Learned estimates of DFT results for known or invented materials (not first-principles results)

MgTi3Fe2Rh2Au4 (P2/c, no. 13) by ML-r²SCAN → estimated bandgap 0.0 eV
BaBrCl (Pnma, no. 62) by ML-r²SCAN+rVV10 → effective mass (holes) 2.3 mₑ
Rh(111)/Si-terminated RuSi(111) (caesium chloride structure) interface by ML-r²SCAN+rVV10 (remark: this method failed a lab check) → interfacial work of separation 4.1 J/m2
CdS(111)A (F-43m) covered by AgYTe2(001) (P-421m), coincidence cell 2 by ML-r²SCAN+rVV10 (remark: this method failed a lab check) → interfacial work of separation 0.8 J/m2
Au(111)/Mg-terminated KMgF3(001) (cubic perovskite structure) interface by ML-r²SCAN+rVV10 (remark: this method failed a lab check) → interfacial work of separation 0.5 J/m2
Ba2La2InSb2P2Ir2 (P213) by ML-r²SCAN → estimated bandgap 0.0 eV
BaSrCeHfO6 (P-1, no. 2) by ML-r²SCAN and HSE06 → total (electronic + ionic) dielectric constant 31
Ni2Pd3Rh2 (P-31m, no. 162) by ML-r²SCAN → ω_p 5.5 eV